These calculated values have been blurred a little, so none is exact

approximate HSE06 run on wurtzite GaN in P63mc, 1NN complex of In substituting for Ga with a single Mn atom replacing Ga finished: pair binding energy at total charge +1 = 0.11 eV
approximate HSE06 run on 3C-SiC in F-43m, first-neighbour pair formed by B at a site normally held by Si and the Al_Si substitutional defect finished: pair binding energy for a Fermi level at the conduction band's bottom = -0.58 eV
approximate HSE06 run on bulk 2H-MoS2, W occupying one Mo site as a nearest neighbour of a vacant S site finished: pair binding energy for a Fermi level at the conduction band's bottom = -0.45 eV
approximate HSE06 run on bulk hexagonal BN, empty N lattice site in the first coordination shell of one Si atom in place of a host B atom finished: equilibrium binding energy at the valence band's top = 0.78 eV
approximate HSE06 run on monoclinic HfO2, H at an interstitial site and substitutional Sr on the Hf site on neighbouring sites (remark: the host may rearrange around Sr_Hf(0)) finished: binding energy (positive if they attract) (between neutral defects) = 4.79 eV
approximate HSE06 run on silicon, complex of P on the Si sublattice and the Au_Si substitutional defect at nearest-neighbour separation finished: binding energy, neutral complex from neutral partners = 1.17 eV
approximate HSE06 run on cubic Y2O3 in Ia-3, single N atom replacing O immediately neighbouring Si on the Y sublattice finished: charge-conserving binding energy for N_O(+1) + Si_Y(+1) → N_O–Si_Y(+2) = 1.38 eV
approximate HSE06 run on beta-Ga2O3 in C2/m, nearest-neighbour configuration of Li at an interstitial site and one Fe atom in place of a host Ga atom finished: binding energy (positive if they attract) (Fe_Ga(+1) + Li_i(+1) → Fe_Ga–Li_i(+2)) = -0.64 eV
approximate HSE06 run on diamond, Mg_C substitutional defect paired with a single Sn atom replacing C at nearest-neighbour distance finished: charge-conserving binding energy for Mg_C(+1) + Sn_C(0) + h⁺ → Mg_C–Sn_C(+2) = 4.71 eV
approximate HSE06 run on MgO in Fm-3m, B at a site normally held by Mg with Li at a site normally held by Mg as its nearest neighbour finished: neutral complex dissociation energy = 6.45 eV
approximate HSE06 run on bixbyite In2O3, complex of substitutional Hf on the In sublattice and an O interstitial finished: stabilization energy of the pair in Hf_In(+1) + O_i(+1) → Hf_In–O_i(+2) = 0.1 eV
approximate HSE06 run on hexagonal La2O3, Y on La's site next to Zr on La's site (remark: a level of Zr_La(0) may be missing) finished: neutral-state association energy = 0.14 eV
approximate HSE06 run on Hf0.5Zr0.5O2 in hafnia's polar orthorhombic form, with Hf and Zr in alternate (001) planes, La on Hf's site next to La on Zr's site finished: reaction energy gain for La_Hf(-1) + La_Zr(-1) → La_Hf–La_Zr(-2) = -0.19 eV
approximate HSE06 run on CuAu-I ordered InGaAs2 in P-4m2, S on As's site next to a vacancy of Ga, an ordered alloy (remark: v_Ga can rearrange into a lower defect) finished: pair binding energy at total charge -1 = 1.34 eV
approximate HSE06 run on zincite (ZnO), In atom occupying a Zn site next to In at a Zn site finished: binding energy with pair and constituents neutral = -1.16 eV
approximate HSE06 run on rutile SnO2 in P42/mnm, In_Sn-H_i pair finished: neutral-state association energy = 2.86 eV
approximate HSE06 run on α-quartz SiO2, Mg at a site normally held by Si directly beside Li at an interstitial site (remark: the host may rearrange around Mg_Si(0)) finished: energy lowering upon pairing, Mg_Si(0) + Li_i(+1) → Mg_Si–Li_i(+1) = 0.48 eV
approximate HSE06 run on cubic Sc2O3 in Ia-3, single F atom replacing O adjacent to a single H interstitial finished: Fermi-level-dependent binding energy at the host's own trapped hole's level = -0.48 eV
approximate HSE06 run on 2H-WSe2, Nb substituting for W paired with O on the Se site finished: E_B (neutral) = 0.14 eV